Estimates, from a fitted model

For each compound: ML-estimated enthalpy of formation [eV/atom]; ML-estimated Debye θ [K]; ML-estimated volume per atom [Å^3]
trigonal I2Te (P-3m1, trigonal) = -0.09 120 40.1
V-Zn compound V3Zn = -0.07 390 14.00
BaB8H4O15 = -2.41 420 10.00
Eu-Er compound EuEr = -0.04 130 40.0
lithium bismuth chloride LiBiCl4 = -1.35 180 24.9
Nb4Al11 = -0.42 630 15.82
barium zirconium manganese oxide Ba6Zr3MnO14 = -3.31 420 15.70
strontium cerium yttrium oxide SrCe0.9Y0.1O2.975 = -3.53 410 15.60
Ag-Rh compound AgRh3 = 0.13 380 14.42
FeSb = -0.08 320 17.70
strontium barium oxide SrBa5O6 = -2.88 300 20.4
K3Si2I3O13 = -1.64 310 15.49
Sm2CsIBr6 = -2.13 120 36.4
BaCF6 = -2.98 270 13.51
Si4Mg2O = -0.64 540 16.79
cesium chromium sulfide CsCrS2 = -1.15 250 24.6
zirconium cadmium oxide ZrCdO3 = -2.81 430 12.91
Nb3P = -0.69 380 16.25
strontium nickel oxide SrNi2O3 = -1.81 400 12.74
Sr2NiMoS6 = -1.27 270 20.7
Te0.99S0.01 = -0.02 150 34.1
Ba2O = -1.90 120 41.3
InGa2H4C2N5 = -0.21 330 12.49
Co2NdIr = -0.33 210 16.28
Sc-Co compound ScCo3 = -0.27 360 13.05
barium molybdenum sulfide BaMoS4 = -1.19 200 27.1
MgFeGe2O6 = -2.15 510 11.11
gallium fluoride GaF5 = -1.93 310 13.07
potassium tungsten oxide K4WO5 = -2.14 280 17.67
MnBi2O4 = -1.50 240 16.09
Ti3Al2 = -0.37 490 16.71
KSi2Te2 = -0.47 190 31.3